Surrogate-model predictions

Calculations on a S substitutional on O next to an O monovacancy (S_O–V_O) in α-Al2O3 with estimated HSE06 yield a binding energy (positive if they attract) (S_O(0) + v_O(-1) → S_O–v_O(-1)) of 0.8 eV.
Calculations on a C monovacancy next to F in an interstitial position (V_C–F_i) in 3C-SiC (F-43m) with ML-HSE06 yield a binding energy (positive if they attract) (v_C(+2) + F_i(-1) → v_C–F_i(+1)) of 2.59 eV.